Surrogate-model predictions

At the ML-r2SCAN+rVV10 level, the Cs (111)/Ni3Ge (111) interface shows a work of separation of 1 J m⁻².
At the ML-r2SCAN+rVV10 level, the TiS3 (001)/RuIn3 (101) interface shows a work of separation of 1 J m⁻².
According to ML-r2SCAN+rVV10, the cubic HfO2 (111)/LaSeF (0001) interface has a work of separation of 1.3 J m⁻².
According to ML-r2SCAN+rVV10, the LaCd (100)/InBO3 (10-14) interface (remark: this method failed a lab check: work of separation) has a work of separation of 2.7 J m⁻².
At the ML-r2SCAN+rVV10 level, the Ni3Sn4 (001)/Ti (10-10) interface shows a work of separation of 3.6 J m⁻².
At the ML-r2SCAN+rVV10 level, the VP (10-10)/BeSiN2 (010) interface (remark: this method failed a lab check: work of separation) shows a work of separation of 1.2 J m⁻².
At the ML-r2SCAN+rVV10 level, P6222 NbGe2(10-11) on P63/mmc Os(10-11) shows a work of separation of 5 J m⁻².
At the ML-r2SCAN+rVV10 level, the SrCaSi (100)/TeO2 (101) interface shows a work of separation of 2.2 J m⁻².
According to ML-r2SCAN+rVV10, F-43m VFeSb(110) on Ibam SiSe2(100) has a work of separation of 0.8 J m⁻².
According to ML-r2SCAN+rVV10, the Ba2ZrS4 (001)/K2PdCl6 (111) interface has a work of separation of 0.5 J m⁻².
According to ML-r2SCAN+rVV10, Pm-3m MgAg(111) on Pnma BiCuS2(100) (remark: this method failed a lab check: work of separation) has a work of separation of 1.4 J m⁻².
At the ML-r2SCAN+rVV10 level, I-42d CuInSe2(110) on P4mm BaTiO3(110) shows a work of separation of 1 J m⁻².
According to ML-r2SCAN+rVV10, the HfB2 (10-11)/Rb2O (111) interface (remark: this method failed a lab check: work of separation) has a work of separation of 0.5 J m⁻².
At the ML-r2SCAN+rVV10 level, the PtS (101)/InSe (0001) [P6_3/mmc] interface shows a work of separation of 0.3 J m⁻².
According to ML-r2SCAN+rVV10, the YGa2 (10-11)/NbB2 (10-11) interface has a work of separation of 2.2 J m⁻².
According to ML-r2SCAN+rVV10, the Bi2Te2Se (0001)/Ca2PI (0001) interface has a work of separation of 0.2 J m⁻².
At the ML-r2SCAN+rVV10 level, Fm-3m Ac(100) on Cmcm ZrSi(010) shows a work of separation of 2 J m⁻².
According to ML-r2SCAN+rVV10, the Hf2Ge (112)/Zr2Ni (110) interface has a work of separation of 4.2 J m⁻².
According to ML-r2SCAN+rVV10, a film of Bi (0001) on CdF2 (111) (fluorite type) (remark: this method failed a lab check: a work of adhesion's change between two substrates) has a work of separation of 0.4 J m⁻².
At the ML-r2SCAN+rVV10 level, a film of NiAl (110) on TaN (10−10) (tungsten carbide structure) (remark: this method has passed no lab check, and failed one on pairs that react) shows a work of separation of 1.8 J m⁻².
At the ML-r2SCAN+rVV10 level, the Ti2N (111)/MgMoN2 (10-12) interface (remark: this method failed a lab check: work of separation) shows a work of separation of 4.3 J m⁻².
According to ML-r2SCAN+rVV10, the CoSn2 (101)/BaPd (111) interface has a work of separation of 1.5 J m⁻².
At the ML-r2SCAN+rVV10 level, the NbB (010)/hexagonal CdSe (10-10) interface (remark: this method failed a lab check: work of separation) shows a work of separation of 2 J m⁻².
According to ML-r2SCAN+rVV10, Pm-3m RuAl(100) on P4/mbm Ta3B2(100) has a work of separation of 6.3 J m⁻².